Estimated by a model fitted to DFT

wurtzite BeO, C on O's site next to interstitial H / ML-HSE06 (remark: shallow levels aren't counted) / transition level above valence band (+1/0) 2.32 eV
β-gallia, pair made of a fluorine dopant on an oxygen site and an interstitial vanadium atom / ML-predicted HSE (remark: shallow levels aren't counted) / ε(2+/3+) − E_v 2.77 eV
m-ZrO2, C on Zr's site next to interstitial H / ML-predicted HSE06 (remark: shallow levels aren't counted) / ε(+2/+1) referenced to the valence band edge 0.49 eV
molybdenite (MoS2) in P63/mmc, chlorine replacing a sulfur atom next to iron in place of one molybdenum atom / ML-predicted HSE06 (remark: shallow levels aren't counted) / (+1/0) level measured from the valence band maximum 0.86 eV
zinc-blende ZnTe, interstitial N next to interstitial Na / surrogate HSE06 (remark: shallow levels aren't counted) / ε(+1/0) − E_V 0.11 eV
bixbyite In2O3, Ga_In-Na_In pair / estimated HSE06 (remark: shallow levels aren't counted) / -1/-2 level, VBM-referenced 1.31 eV
crystalline InGaZnO4, with Ga and Zn ordered in rows, Li substituting for Ga and K at a site normally held by Zn on neighbouring sites / estimated HSE06 (remark: shallow levels aren't counted) / position of the +1/0 level above the VBM 0.79 eV
wurtzite GaN, P_N-Se_N complex / estimated HSE06 (remark: shallow levels aren't counted) / E(+2/+1) − E_VBM 0.03 eV
4H-SiC, H on Si's site next to Sc on Si's site / surrogate HSE06 (remark: shallow levels aren't counted) / -3/-4 thermodynamic level (from VBM) 3.09 eV
α-Al2O3, W_Al substitutional defect adjacent to substitutional P on the O site / ML-estimated HSE06 (remark: shallow levels aren't counted) / thermodynamic charge transition level (-1/-2) from the valence band 7.05 eV
2H-WS2 in P63/mmc, Ca on W's site next to Ca on W's site / ML-predicted HSE06 (remark: shallow levels aren't counted) / -1/-2 ionization level above the VBM 0.87 eV
HfZrO4 in Pc, single As atom replacing Zr next to Be substituting for Hf, an ordered alloy / ML-estimated HSE06 (remark: shallow levels aren't counted) / ε(-1/-3) referenced to the valence band edge 3.72 eV
cubic BN, beryllium on the boron site paired with substitutional manganese on the boron sublattice / surrogate HSE06 (remark: shallow levels aren't counted) / transition level above valence band (-1/-2) 3.95 eV
hexagonal La2O3, nearest-neighbour configuration of substitutional Ge on the La site and the Ni_i defect / estimated HSE06 (remark: shallow levels aren't counted) / +3/+2 level, VBM-referenced 2.14 eV
MgO in Fm-3m, interstitial Mn beside Ag in place of one Mg atom / estimated HSE06 (remark: shallow levels aren't counted) / energy of the 0/-1 transition above the valence band top 5.09 eV
rutile TiO2, nearest-neighbour configuration of a vacancy on the Ti sublattice and substitutional Re on the Ti site / ML-predicted HSE06 (remark: shallow levels aren't counted) / thermodynamic charge transition level (-1/-2) from the valence band 2.31 eV
silicon, first-neighbour pair formed by the Li interstitial and the F interstitial / surrogate HSE06 (remark: shallow levels aren't counted) / energy of the +2/0 transition above the valence band top 0.29 eV
2H-WSe2 in P63/mmc, single H interstitial directly beside the Al_W substitutional defect / ML-HSE06 (remark: shallow levels aren't counted) / thermodynamic charge transition level (-1/-2) from the valence band 0.59 eV
orthorhombic Si2N2O, Al on Si's site next to Te on N's site / ML-predicted HSE06 (remark: shallow levels aren't counted) / position of the +3/+2 level above the VBM 0.14 eV
zinc-blende ZnSe, 1NN complex of Se at an interstitial site with Mg at a site normally held by Zn / ML-estimated HSE06 (remark: shallow levels aren't counted) / +2/+1 level relative to the VBM 0.19 eV
monoclinic HfO2 in P21/c, Li substituting for Hf with the F_i defect as its nearest neighbour / ML-HSE06 (remark: shallow levels aren't counted) / thermodynamic charge transition level (-1/-2) from the valence band 1.43 eV
rhombohedral LaAlO3, Zr at a site normally held by La in the first coordination shell of one Si atom in place of a host O atom / surrogate HSE06 (remark: shallow levels aren't counted) / ε(+7/+5) referenced to the valence band edge 1.81 eV
Ge, substitutional vanadium next to the Na interstitial / ML-predicted HSE06 (remark: shallow levels aren't counted) / transition level above valence band (+2/0) 0.08 eV
wurtzite ZnO, Se on O's site next to interstitial Cu / ML-HSE06 (remark: shallow levels aren't counted) / ε(+2/+1) − E_V 0.93 eV